Machine-learning estimates, not calculations

1. R-3m NaScO2(10-14) on P4/nmm PrOBr(001): ML-r2SCAN+rVV10 work of separation 0.26 J/m²
2. rhombohedral Ti2O3 (0001)/tetragonal Bi2O2Se (103) junction: ML-r2SCAN+rVV10 (remark: this method failed a lab check: work of separation) work of separation 2.21 J/m²